CdTiRbAs$_{2}$ (Cmme), Fe-for-Ti substitution, in the growth environment that most promotes this defect
functional: ML-r2SCAN with HSE06 band edges
remark: further charges may be stable
formation energy for E$_{F}$ in the middle of the band gap: 0.84 eV